Calculated results with some random noise added

| Formula | System | Functional | Result |
|---|---|---|---|
| α-quartz SiO2 | Ge on Si's site next to interstitial Na | approximate HSE06 | binding energy (positive if they attract) (Ge_Si(0) + Na_i(+1) → Ge_Si–Na_i(+1)) -0.04 eV |
| monoclinic HfO2 | Mg_Hf substitution paired with W substituting for Hf | approximate HSE06 | binding energy (positive if they attract) (Mg_Hf(-2) + W_Hf(0) → Mg_Hf–W_Hf(-2)) 0.22 eV |